Predictions of a model fitted to DFT for known or invented materials (not first-principles results).

Formula; Space group; Method; Density of states at the Fermi energy [per eV per atom]
ZrMg3Cu8; #160; ML-r2SCAN; 0.508
La2Ce3YN6; C2/m; ML-r2SCAN; 0.576
NiIn2Bi; P4/mmm; ML-r2SCAN; 0.426
Cu2PdGeS4; #5; ML-r2SCAN; 0.475
La2In3Al2; C2/m; ML-r2SCAN; 0.430
Ba3Cd2P4; #12; ML-r2SCAN+rVV10; 0.0623
Nb6As4Au3S; #62; ML-r2SCAN; 0.398
Sr8Rh3Pd2; #29; ML-r2SCAN; 0.504
Y2Zr3ScGa4Cu4; #187; ML-r2SCAN; 0.566
Ti5NbRh4; #123; ML-r2SCAN; 0.90
Mg12Co3Cu3Pt2; #164; ML-r2SCAN; 0.358
V10Cr5Se6O4; #127; ML-r2SCAN; 0.363
Ba2AuGe2; Pmmn; ML-r2SCAN; 0.487
PtAuSe4; C2/m; ML-r2SCAN+rVV10; 0.324
YTi3S6; #148; ML-r2SCAN; 0.411
Ra4Ti2Cd4Pd; #166; ML-r2SCAN; 0.80
W3Bi2; P4/mbm; ML-r2SCAN; 0.543
TiVCu4Pt2; #123; ML-r2SCAN; 0.477
Ru2MnSi; #99; ML-r2SCAN; 0.443
SiAl3Ge3; Pm-3n; ML-r2SCAN; 0.268
La2Co5Ge4; #12; ML-r2SCAN; 0.519
Y2MgAu2; #65; ML-r2SCAN; 0.81
Pt3Ca; #51; ML-r2SCAN; 0.545
Ba2Y3Zn4; #14; ML-r2SCAN; 0.81